## monoclinic Cu2Mg9Cd14Te24 (space group Pm)
ML-DFT (r2SCAN) results
r2SCAN electronic dielectric constant: 6.58

## tetragonal V2Pt (space group P4_2/mnm), (001) surface
ML-DFT (r2SCAN) results
workfunction: 4.33 eV

## AlCr gate electrode on a-Al2O3
ML-DFT (r2SCAN) results
remark: a learned potential made the glass; this method failed a lab check
effective work function (EWF): 3.64 eV

## tetragonal Si3Ge(110) [diamond structure (100)] with a cubic NiAl(110) overlayer
ML-r2SCAN+rVV10 with HSE06 band edges results
remark: this method failed a lab check
φ_Bn: 0.35 eV